Estimates, from a fitted model

Columns: ML-estimated band gap [eV]; ML-estimated Young's modulus [GPa]; ML-estimated hardness [gigapascals]; ML-estimated linear coefficient of thermal expansion [10⁻⁶/K]; ML-estimated melting point [K]
Sn0.94Al0.06O2, 4.0, 257, 12.1, 4.3, 2020
SnZrTe4, 0.36, 42.2, 1.64, 13.2, 1197
Si0.6Sn0.4O2, 5.2, 157, 9.5, 5.5, 1838
BaGd6Ge7O24, 5.2, 119, 6.9, 6.2, 1788
H1.6F6.4Se9, 2.4, 17.9, 1.16, 32.8, 368
I3K0.62Rb0.38Sn, 1.7, 17.7, 0.490, 32.5, 608
Gd9Sm2B9O30, 6.0, 157, 8.4, 7.9, 1907
Cs0.02Rb0.98Cl [Fm-3m, #225], 8.3, 19.4, 0.107, 38.1, 975
Ga4ZnAs4S, 1.6, 105, 5.8, 7.1, 1443
Rb0.8Cs0.2GdSe2, 3.0, 53, 1.51, 16.7, 1662
Cu2CoGeS0.4O3.6 [Pmn21, #31], 2.2, 91, 4.42, 8.2, 1267
Eu4S3O4, 1.8, 105, 4.78, 12.2, 1800
K1.56Cu1.27Ti6.73O16, 2.2, 140, 8.2, 9.3, 1673
AgYGeTe4, 0.58, 38.5, 1.97, 12.6, 1030
Sn3P0.8V0.2O5F, 2.8, 36.1, 2.93, 16.2, 906
CdSe0.69S0.31 [P63mc, #186], 1.9, 45.0, 0.98, 4.0, 1498